Rough figures, taken from calculations and perturbed at random.

Question: For monolayer phosphorene on In(001), what is the ideal work of separation (unrelaxed) in approximate r²SCAN+rVV10? Answer: 0.6 J m⁻².
The value we adopt for the approximate r²SCAN+rVV10 ideal work of separation (unrelaxed) of the ML PtS2/ZrTe2 interface is about 0.53 J m⁻².
We consider the ML PdSe2/Os(10-10) interface (remark: the sheet didn't stay whole), for which the approximate r²SCAN+rVV10 ideal work of separation (unrelaxed) is 5.46 J m⁻².
The approximate r²SCAN+rVV10 data give the ideal work of separation (unrelaxed) for the ML WSe2/VSe2 interface as about 0.9 J m⁻².
Within the approximate r²SCAN+rVV10 approximation, the ideal work of separation (unrelaxed) for the ML arsenene/NiAl(110) interface (remark: the sheet didn't stay whole) takes the value 1.8 J m⁻².
Approximate DFT (r2SCAN) | CaZr on top of a-SiO2 (remark: a learned potential made the glass) | work of separation W_sep without relaxation | 2.75 J m⁻²
For crystalline Nb3TiN4 on amorphous HfSiO4 with 7 O/nm² between them (remark: a learned potential made the glass), the approximate DFT (r2SCAN) work of separation W_sep without relaxation is about 2.35 J m⁻².
When crystalline W3AlN4 on amorphous HfO2 with 2 O/nm² between them (remark: a learned potential made the glass) is treated with approximate DFT (r2SCAN), the work of separation W_sep without relaxation is 2.85 J m⁻².
Approximate DFT (r2SCAN) predicts the work of separation W_sep without relaxation for crystalline AlTa on top of a-HfO2, with 2 O/nm² at the interface (remark: a learned potential made the glass) to be about 3.0 J m⁻².
The work of separation W_sep without relaxation that approximate DFT (r2SCAN) assigns to crystalline Hf3Tl on top of a-Al2O3 (remark: a learned potential made the glass) is 3.23 J m⁻².
With the approximate r²SCAN+rVV10 functional, the ideal work of separation (unrelaxed) for the ML α-In2Se3 (octahedral In down)/Sb(0001) interface works out to 0.48 J m⁻².
